However they are worded, all statements below give machine-learned estimates of the named method's results, not calculations or measurements. Some random noise has been added.

For Ge with an interstitial Mn atom sitting right next to Zr occupying one Ge site (remark: all defects neutral), the pairwise binding energy at the ML-HSE06 level of theory is 2.24 eV.
ML-r2SCAN+rVV10 | ZrO2(101) (tetragonal zirconia structure) covered first with Cl at a coverage of 1/3 ML and then with Cu(111) (remark: this method failed a lab check: a work of adhesion's change between two substrates) | relaxed work of separation (impurity left on the energetically preferred surface) | 0.41 J/m2
Method: ML-HSE06; property: pair stabilization energy (energy saved by combining two neutral defects into a neutral complex); structure: SiGe with the Nb-on-Si substitution sitting right next to substitutional H on the Si site; value: 1.99 eV.
The entry for the NiGe/Si(110) interface with a single Cr interstitial (remark: an idealized interface) records the ML-r2SCAN interfacial dopant segregation energy as -1.8 eV.
With the ML-r2SCAN functional, the interface segregation energy for substitutional B sitting between the ErSi film and the Si(110) surface (remark: an idealized interface) works out to -0.8 eV.
Using ML-r2SCAN+rVV10, we find that the relaxed adhesion energy (work per area to split the interface, minimized over which surface keeps the impurity) for a film of Rh(001) on AlF3(10-10) (rhombohedral trifluoride structure) with 7.5 atoms/nm² of N at the interface (remark: this method failed a lab check: a work of adhesion's change between two substrates) is about 0.4 J/m2.
With the ML-HSE06 functional, the defect-defect binding energy for an extra Nb atom between lattice sites and Si occupying one Ce site on neighbouring sites in fluorite CeO2 (remark: all defects neutral) works out to 2.7 eV.
With exchange and correlation described by ML-HSE06, the pair binding energy (energy of the isolated neutral defects minus that of the neutral pair) for one N atom in an interstitial position directly beside the N interstitial in germanium is 1.6 eV.
The ML-HSE06 data give the neutral-pair binding energy for SiGe (F-43m) with Sb substituting for Ge sitting right next to the P-on-Si substitution as 0.5 eV.
This section concerns an interface holding B at an areal density of 8.2 nm^-2 between W(110) and Mo-ended Mo2B(001) (CuAl2 structure) (remark: not checked against measurements), whose relaxed work of separation (cost per unit area of detaching the film, with the impurity on the more favourable face) in ML-r2SCAN is about 5.22 J/m².
For a complex of one Au atom in an interstitial position and substitutional Ba on the Zn site at nearest-neighbour separation in ZnO, ML-HSE06 gives the binding energy (cost of moving the two defects far apart, all species neutral) as about 0.3 eV.
The short answer is that the ML-HSE06 defect-pair binding energy for a single S interstitial trapped at a vacancy left by a missing Zr atom in Hf0.5Zr0.5O2 in hafnia's polar orthorhombic form, with Hf and Zr in alternate (001) planes (remark: all defects neutral) is 8.4 eV.
The predicted energy of segregation (dopant at the optimal interface site minus dopant in the semiconductor) for Bi on the Si sublattice at an interface site in the ZrC/SiGe(001) stack (remark: an idealized interface), using ML-r2SCAN, is -2.1 eV.
